Machine-learning estimates for known or invented materials.

The (301) facet of Cu2Ta4O11 (C2221) (from the bulk band edges) was studied in ML-HSE06, where its VBM depth below vacuum equals 7.20 eV.
Within ML-r²SCAN, Mg2Pt2ZnSi (Ibam) is found to have a Drude plasma energy ħΩ_p of 5.27 eV.
W2ReAl2 (Cmmm) was studied in ML-r²SCAN, where its B0 equals 239 GPa.
Within ML-r2SCAN with HSE06's shift, amorphous Hf44Zr44Al12 oxide (remark: a learned potential made the glass; this method failed a lab check) is found to have an estimated Tauc bandgap Eg of 5.26 eV.
YRh3Ge2 (Imma) was studied in ML-r²SCAN, where its Drude plasma energy ħΩ_p equals 2.58 eV.
Within ML-r2SCAN with HSE06 band edges, F_{O} in Zn2Te3O8 (C2/c) (at the defect's most favorable μ limit) (remark: further charges may be stable) is found to have a formation energy with the Fermi level at midgap of 0.55 eV.
Pm-3m NiAl(111) on C2/c NdNbO4(22-1) was studied in ML-r2SCAN+rVV10 (remark: this method failed a lab check), where its W_sep equals 1.58 J/m².
cubic HfB12(110)/cubic GaSb(110) was studied in ML-r2SCAN+rVV10 with HSE06 band edges (remark: this method failed a lab check), where its electron barrier height equals 0.48 eV.
Within ML-r²SCAN, melt-quenched amorphous Al83S17 (remark: a learned potential made the glass) is found to have a density of 2.98 g/cm^3.
Cl_{S} in Sc2S3 (P-1) was studied in ML-r2SCAN with HSE06 band edges (remark: further charges may be stable), where its (+1/0) defect level above the top of the valence band equals 2.18 eV.
The (11-1) facet of NiRhCu (P21/m) was studied in ML-RPBE, where its ΔE_CO* (RPBE) equals -1.69 eV.
BaAl2GeS6 (P1) was studied in ML-r²SCAN, where its shear modulus equals 19.2 GPa.